Estimates, from a fitted model

# ML-estimated high-frequency dielectric constant; ML-estimated band gap [eV]; ML-estimated formation enthalpy [eV atom⁻¹]
Rb2Tb6Ta2Te3O12 is 5.3 1.9 -3.1
MnMoF<sub>6</sub> (manganese molybdenum fluoride) is 2.33 2.6 -2.8
K3HgCl5 is 2.62 4.2 -1.8
Na<sub>0.85</sub>K<sub>0.15</sub>CoF<sub>3</sub> (sodium potassium cobalt fluoride) is 2.06 4.5 -2.6
MgBi<sub>2</sub>Se<sub>4</sub> (magnesium bismuth selenide) is 14.9 0.59 -0.61
Ce2Mn2O7 [Fd-3m] is 6.6 1.7 -3.0
K<sub>0.6</sub>Na<sub>0.4</sub>NbO<sub>3</sub> (potassium sodium niobium oxide) is 4.65 3.4 -2.7
Ba<sub>2</sub>IN is 5.2 1.9 -1.3
S2N0.1O4.9 is 2.69 3.4 -1.1
Sm<sub>2</sub>CuS<sub>4</sub> (samarium copper sulfide) is 7.7 1.8 -1.8
TlCIO<sub>4</sub> is 3.79 3.3 -0.9
Ca<sub>0.96</sub>Sr<sub>0.04</sub>Se (calcium strontium selenide) is 4.92 4.1 -2.3
Lu<sub>2</sub>PdS<sub>4</sub> (lutetium palladium sulfide) is 7.3 1.1 -1.7
GdCd3As3 is 14.6 0.51 -0.57
CoOs<sub>4</sub>As<sub>12</sub> (cobalt osmium arsenide) is 18.4 0.54 -0.29
Y<sub>2</sub>Te<sub>3</sub> (diyttrium tritelluride) is 8.9 1.1 -1.6
Fe<sub>0.83</sub>Mn<sub>0.17</sub>S (iron manganese sulfide) is 9.4 1.0 -0.62